# Surrogate-model predictions for materials that may not exist (not simulated directly)

KPb (I4_1/acd); ML-DFT-HSE06; estimated band gap 0.69 eV
Ho7Zr7Ti11Ga9Co32 (P-3m1); ML-DFT-r2SCAN (remark: 4f levels left out); estimated band gap 0.00 eV